{"formula": "MnK2S2", "sg": "Ibam, orthorhombic", "xc": "ML-r2SCAN+rVV10", "density-of-states mass of conduction electrons [mₑ]": 0.42}
{"formula": "ordered CaTe0.2Se0.8", "sg": "I4/m, tetragonal", "xc": "ML-r2SCAN+rVV10", "density-of-states mass of conduction electrons [mₑ]": 0.92}
{"formula": "Sc2GdLaO8", "sg": "P-1, triclinic", "xc": "ML-r2SCAN+U", "density-of-states mass of conduction electrons [mₑ]": 6.2}
{"formula": "C6H6OSbCl", "sg": "P2_1, monoclinic", "xc": "ML-r2SCAN+rVV10", "density-of-states mass of conduction electrons [mₑ]": 4.7}
{"formula": "FeOHCl", "sg": "C2/m, monoclinic", "xc": "ML-r2SCAN+U+rVV10", "density-of-states mass of conduction electrons [mₑ]": 13.6}
{"formula": "C18H10Cl2O2Se2", "sg": "P-1, triclinic", "xc": "ML-r2SCAN+rVV10", "density-of-states mass of conduction electrons [mₑ]": 5.0}
{"formula": "MnNa2O5", "sg": "Cm, monoclinic", "xc": "ML-r2SCAN+U", "density-of-states mass of conduction electrons [mₑ]": 11.7}
{"formula": "Mn9Hg2S13", "sg": "P-1, triclinic", "xc": "ML-r2SCAN+U", "density-of-states mass of conduction electrons [mₑ]": 3.1}
{"formula": "full-Heusler TiRu2Ge", "xc": "ML-DFT-r2SCAN", "density-of-states mass of conduction electrons [mₑ]": 2.29}
{"formula": "BaAl2O4 (barium aluminate)", "sg": "Pmmn, orthorhombic", "xc": "ML-r2SCAN+U", "density-of-states mass of conduction electrons [mₑ]": 0.47}
{"formula": "gillespite-type CrCaSi4O10", "xc": "ML-r2SCAN+U", "density-of-states mass of conduction electrons [mₑ]": 0.60}
{"formula": "IrIF3", "sg": "P-1, triclinic", "xc": "ML-r2SCAN+rVV10", "density-of-states mass of conduction electrons [mₑ]": 8.7}
{"formula": "Tl2HgPdCl6", "sg": "C222", "xc": "ML-r2SCAN+rVV10", "density-of-states mass of conduction electrons [mₑ]": 2.9}
{"formula": "C12H14Cu3Ga16O6", "sg": "P-1, triclinic", "xc": "ML-r2SCAN+rVV10", "density-of-states mass of conduction electrons [mₑ]": 1.96}
{"formula": "Ni2(AsO4)(OLi)", "sg": "Pnnm", "xc": "ML-r2SCAN+U", "density-of-states mass of conduction electrons [mₑ]": 0.49}
{"formula": "Ga2BaSe4", "sg": "Cccm, orthorhombic", "xc": "ML-DFT-r2SCAN", "density-of-states mass of conduction electrons [mₑ]": 0.37}
{"formula": "C15H19AsO2S", "sg": "P-1", "xc": "ML-r2SCAN+rVV10", "density-of-states mass of conduction electrons [mₑ]": 6.2}
{"formula": "CuCdRbKCl6", "sg": "P2_1, monoclinic", "xc": "ML-r2SCAN+rVV10", "density-of-states mass of conduction electrons [mₑ]": 9.8}
{"formula": "H2Y(ZrO3)(PO4)", "sg": "Pm", "xc": "ML-DFT-r2SCAN", "density-of-states mass of conduction electrons [mₑ]": 6.4}
{"formula": "Na2NbSe3", "sg": "P-1", "xc": "ML-DFT-r2SCAN", "density-of-states mass of conduction electrons [mₑ]": 2.9}
{"formula": "Mn2BeTeF4", "sg": "P-4, tetragonal", "xc": "ML-r2SCAN+U", "density-of-states mass of conduction electrons [mₑ]": 0.85}
{"formula": "CrCd2AgS4", "sg": "P2_1/c, monoclinic", "xc": "ML-DFT-r2SCAN", "density-of-states mass of conduction electrons [mₑ]": 2.8}
{"formula": "SrFr2ICl3", "sg": "I4mm, tetragonal", "xc": "ML-r2SCAN+rVV10", "density-of-states mass of conduction electrons [mₑ]": 0.36}
{"formula": "LaAgZnSe3", "sg": "P21/m", "xc": "ML-DFT-r2SCAN", "density-of-states mass of conduction electrons [mₑ]": 0.60}